Surrogate-model predictions

alpha-Al2O3, substitutional Br on the O site as a nearest neighbour of H at an interstitial site; ML-predicted HSE06; reaction energy gain for Br_O(+1) + H_i(-1) → Br_O–H_i(0) 0.88 eV